Calculated results with some random noise added

Calculations on Ru migration by the interstitial mechanism in SiC (space group P63mc) (4H, charge +2) with approximate r2SCAN yield an E_mig within the (0 0 1) plane of 3.17 eV.
Calculations on a Pt–Si defect pair (Pt_Si–Si_i) in diamond cubic silicon (space group Fd-3m) with approximate HSE06 (remark: Pt_Si–Si_i(0) has rearranged away from the named sites) yield an association energy ((Pt_Si-Si_i)^× from Pt_Si^× + Si_i^×, positive means attraction) of 3.79 eV.
With approximate HSE06, we obtain for vacancy-assisted diffusion of substitutional N on O sites in hexagonal lanthanum oxide (singly positive) an E_mig within the (0 0 1) plane of 0.34 eV.
With approximate HSE06, we obtain for a Sc–Ga defect pair (Sc_Ga–Ga_i) in alpha-gallium nitride (remark: the host may rearrange around Sc_Ga–Ga_i(-1)) an association energy (EF at the CBM, positive means attraction) of 0.7 eV.
With approximate HSE06, we obtain for a Na–Na defect pair (Na_Zn–Na_Zn) in zinc blende ZnS an association energy (EF at midgap, positive means attraction) of -0.21 eV.
Calculations on a Ca–Zr defect pair (Ca_Ga–Zr_Ga) in monoclinic gallium oxide with approximate HSE06 yield an association energy ((Ca_Ga-Zr_Ga)^• from Ca_Ga^× + Zr_Ga^•, positive means attraction) of 0.17 eV.
Calculations on interstitial Sb diffusion in ordered ferroelectric Hf0.5Zr0.5O2 (net charge +5) with approximate r2SCAN (remark: The r2SCAN search in the smaller supercell gave a path whose top lies 0.3 eV above this path's highest saddle in that same cell; In r2SCAN the search met a form with two or more host atoms on other elements' sites, 2.4 eV under the path's top) yield an E_mig within the (0 1 0) plane of 2.88 eV.
Calculations on Ta on Hf's site next to Y on Hf's site in monoclinic HfO2 (space group P21/c) with approximate HSE06 yield a trap level Et − Ev (2-/-) of 5.14 eV.
Calculations on a Mg–Mg defect pair (Mg_Al–Mg_Al) in sapphire (alumina) with approximate HSE06 (remark: the host may rearrange around Mg_Al–Mg_Al(+2)) yield a trap depth Ec − Et (+/2+) of 8.2 eV.
Calculations on a C–Ge defect pair (C_O–Ge_Zr) in m-zirconia with approximate HSE06 yield a trap level Et − Ev (2+/4+) of 2.37 eV.
Calculations on an O–Si defect pair (O_N–Si_Al) in 2H-aluminum nitride with approximate HSE06 yield an association energy (EF at the VBM, positive means attraction) of -0.93 eV.
Calculations on B on Si's site next to C on N's site in β-Si3N4 (space group P63/m) with approximate HSE06 yield an association energy ((B_Si-C_N)′′ from B_Si′ + C_N′, positive means attraction) of -0.93 eV.
With approximate r2SCAN, we obtain for Zn migration by the interstitial mechanism in Ge (space group Fd-3m) (diamond-cubic, charge +2) a ΔEm for 3D migration of 0.3 eV.
With approximate HSE06, we obtain for an Ag–Si defect pair (Ag_Zn–Si_Zn) in zincite (zinc oxide) a trap level Et − Ev (+/2+) of 0.22 eV.
With approximate HSE06, we obtain for a vacancy–H defect pair (v_Si–H_i) in zircon (ZrSiO4) (remark: v_Si can rearrange into a lower defect) an association energy (Fermi level at the host's own trapped electron's level, positive means attraction) of 0.66 eV.
Calculations on a Ga–Zr defect pair (Ga_Si–Zr_Si) in low quartz (silica) with approximate HSE06 (remark: the host may rearrange around Ga_Si–Zr_Si(+1)) yield an association energy ((Ga_Si-Zr_Si)^• from Ga_Si^• + Zr_Si^×, positive means attraction) of 0.27 eV.